Predictions of a model fitted to DFT (not first-principles results)

We ran ML-r2SCAN meta-GGA on CaTl4Si2S4O2 (C2) and found that its estimated band gap is 1.98 eV.

We ran ML-r²SCAN with HSE06 band edges on La on the Ba site (La_Ba) in BaHg2F6 (I4/mmm) (in the growth regime where the defect forms most readily) (remark: further charges may be stable) and found that its formation energy with Fermi level in mid gap is -0.70 eV.

When Ti2Ir5Pt (Fmm2) is calculated with ML-r2SCAN meta-GGA, the plasma frequency is 4.19 eV.

When NbTa on amorphous SiO2 is calculated with ML-r2SCAN meta-GGA (remark: a learned potential made the glass), the unrelaxed work of separation is 2.51 J/m².

When a (100) slab of HfCu4Ge (F-43m) is calculated with ML-r2SCAN meta-GGA, the surface energy is 1.39 J/m2.

When Bi(0001) on BaO-terminated BaZrO3(001) is calculated with ML-r²SCAN+rVV10 (remark: this method failed a lab check), the work of separation is 0.32 J/m².

When CdSeO4 (Pnma) is calculated with ML-r²SCAN+U and HSE06, the static dielectric constant is 8.8.

We ran ML-r²SCAN+rVV10 on the 1L PdS2/graphite interface and found that its unrelaxed work of separation is 0.31 J/m².

We ran ML-r2SCAN meta-GGA on a (011) slab of lithium orthotantalate (Pnma) and found that its ionization energy is 6.51 eV.

We ran ML-HSE06 hybrid DFT on BaAu2(TeSe4)4 (C2/m) and found that its electronic permittivity is 11.3.

When CdGaON (Pca21) is calculated with ML-HSE06 hybrid DFT, the estimated band gap is 1.64 eV.

We ran ML-r2SCAN meta-GGA on PdAgAl2 (P4/mmm) and found that its estimated band gap is 0.00 eV.

When a solid solution of indium in copper at a temperature of 900 K is calculated with ML-r2SCAN meta-GGA, the free energy of segregation to grain boundaries is -0.54 eV.

When an AuPb2/SiGe(001) Schottky junction is calculated with ML-r²SCAN with HSE06 band edges (remark: this method failed a lab check), the electron barrier is 0.81 eV.

We ran ML-r²SCAN+U on K9Cr2Mo3F32 (C2/c) and found that its mean electron effective mass is 36 m_e.

We ran ML-HSE06 hybrid DFT on CaMo2O4 (Pmmn) and found that its electronic permittivity is 4.96.

When Si0.84375Ge0.09375Sn0.0625/Ge grown on Si0.75Ge0.25(110) is calculated with ML-HSE06 with spin–orbit coupling (remark: this method failed a lab check), the electron barrier from the first layer into the second is 0.25 eV.

We ran ML-HSE06 with spin–orbit coupling on In0.125Al0.5625Ga0.3125N/Al0.625Ga0.375N on Al0.3125Ga0.6875N(0001) (remark: this method failed a lab check) and found that its hole barrier from the first layer into the second is 0.21 eV.

When a (01-15) slab of Mn2Na4Si (R-3m) is calculated with ML-r2SCAN meta-GGA, the work function is 2.66 eV.

When a (013) slab of Ge4Pd3PtIn4 (Pm) is calculated with ML-r2SCAN meta-GGA, the surface energy is 0.82 J/m2.

When Sr migration by the interstitial mechanism in Sr12ScPt5 (C2/m) (path: the easiest) is calculated with ML-r²SCAN+rVV10 on a learned potential's paths, the migration barrier is 0.48 eV.

We ran ML-r²SCAN+rVV10 on melt-quenched amorphous YAlOxNy (Y:Al = 68:32, O:N = 71:29) (remark: a learned potential made the glass) and found that its formation energy is -3.00 eV/atom.

When W3SiN5 (P312) is calculated with ML-r2SCAN meta-GGA, the formation energy is -0.66 eV/atom.

We ran ML-r2SCAN meta-GGA on a WRh3/β-Ga2O3(001) Schottky junction and found that its interface energy is 2.26 J/m².